To the reader: each result here is what a machine-learned model estimates the named functional would give, not a calculation or measurement. Some random noise has been added.

For Sn(100) bonded to FeB-type HfSi(210) with 4.7e14 N atoms per square centimetre in between (remark: not checked against measurements), estimated r²SCAN gives the relaxed separation work (lower of the values for leaving the impurity on the film or on the substrate) as 0.9 J/m^2.
Estimated HSE | an interstitial Al atom held at a vacancy with three Si on neighbouring lattice sites in diamond-cubic Ge | interstitial trapping energy (energy before capture minus energy after, neutral charge states throughout) | 6.2 eV
The estimated r²SCAN prediction for the energy of segregation (dopant at the optimal interface site minus dopant in the semiconductor) of a substitutional C atom at the buried interface of Au-covered SiGe(110) (remark: an idealized interface) is about -0.1 eV.
Next is Be occupying one Ge site at the Ge(001) face beneath a layer of Ir$_{2}$Si (remark: an idealized interface), where estimated r²SCAN puts the bulk-to-interface transfer energy (dopant energy at the best interface site minus that in the semiconductor) at -0.85 eV.
Estimated r²SCAN predicts the bulk-to-interface segregation energy for Pd at an interstitial site placed at the IrGa (relaxed from COD 1523837)-on-Si(111) interface (remark: an idealized interface) to be about -1.23 eV.
Estimated HSE binding energy (neutral pair relative to its separate neutral parts, positive if bound) for a complex of P substituting for W and an added Na atom on top of the layer at nearest-neighbour separation in 1L WS$_{2}$: about 2.6 eV.
Here the relaxed adhesion energy (work per area to split the interface, minimized over which surface keeps the impurity) for the Sn(100)/wurtzite-type ZnO(10$\bar{1}$0) junction incorporating C at 3.4 atoms per nm² (remark: this method failed a lab check: a work of adhesion's change between two substrates) is given by estimated r2SCAN+rVV10 as about 1.0 J/m^2.
What does estimated HSE give for the association energy (positive if bound) for neutral defects of interstitial Cr complexed with a vanadium-on-In substitution in bixbyite indium sesquioxide? about 2.07 eV.
Within the estimated HSE approximation, the binding energy (positive = bound) for neutral defects for Br on Si's site next to Ga on Ge's site in zinc-blende SiGe (F-43m, an ordered alloy) takes the value 1.6 eV.
This section concerns a Se_O-Cuᵢ pair in rutile (TiO₂), whose binding energy E_b for neutral pair from neutral constituents (isolated defects minus complex) in estimated HSE is 0.2 eV.
